a WSe$_{2}$(0001)/perovskite CaSnO$_{3}$(010) stack was studied in ML-r²SCAN+rVV10 with HSE06 band edges, where its ΔE$_{v}$ (film relative to the substrate) equals 1.80 eV.

NH4RbSO4 [Pnma] was studied in ML-r²SCAN (remark: without LO-TO splitting), where its highest optical phonon frequency at Γ equals 3539 1/cm.

the a-ZrO$_{2}$–Pb$_{3}$Ti interface was studied in ML-r²SCAN (remark: a learned potential made the glass), where its rigid work of separation equals 1.00 J/m^2.

Within ML-HSE06, a BaSm2PtS5(101) slab [No. 127] (from the bulk band edges) (remark: 4f levels left out) is found to have an IP of 5.41 eV.

Rb3KCu2Sn2 [Pm] was studied in ML-HSE06, where its estimated band-gap energy equals 0.55 eV.

Within ML-r²SCAN+rVV10, TeO$_{2}$(101) on a Pd(111) substrate (remark: this method failed a lab check) is found to have an ideal work of separation of 1.27 J/m^2.

Au(001)/La$_{2}$SiO$_{5}$(−101) was studied in ML-r²SCAN+rVV10 with HSE06 band edges, where its Schottky barrier to the conduction band equals 3.55 eV.

Within an ML model of a learned potential, non-crystalline Si$_{35}$As$_{16}$Se$_{49}$ is found to have a mass density ρ$_{m}$ of 3.30 g cm⁻³.

Fe(110)/MoC(10−10) was studied in ML-r²SCAN+rVV10 (remark: this method failed a lab check), where its ideal work of separation equals 5.27 J/m^2.

Within ML-r²SCAN, Cu$_{2}$ErBa$_{2}$TlO$_{7}$ [P4/mmm] is found to have an effective mass of holes of 0.51 m_e.

Within ML-r²SCAN, Hg in Au at 450 K is found to have a free energy of grain boundary segregation of -0.27 eV.

Within ML-r²SCAN+rVV10 with HSE06 band edges, an InGaSb$_{2}$(100) [zincblende (110)]/AlSb(110) stack is found to have a ΔE$_{v}$ (film relative to the substrate) of 0.45 eV.

Within ML-r²SCAN, Al in dilute solid solution in face-centered cubic Li is found to have an enthalpy of dissolution of the solute from its elemental form of -0.25 eV.

Within ML-r²SCAN, AlSb(001) covered by Lu$_{3}$Si$_{5}$ is found to have an energy per unit interface area of 0.45 J/m^2.

non-crystalline Si$_{0.8}$Al$_{0.16}$Ti$_{0.04}$O$_{1.303}$N$_{0.411}$ was studied in an ML model of a learned potential, where its mass density ρ$_{m}$ equals 2.54 g cm⁻³.

Within ML-r²SCAN, non-crystalline B$_{0.53}$Al$_{0.26}$Si$_{0.21}$O$_{0.642}$N$_{0.642}$ (remark: a learned potential made the glass) is found to have a static relative permittivity of 6.16.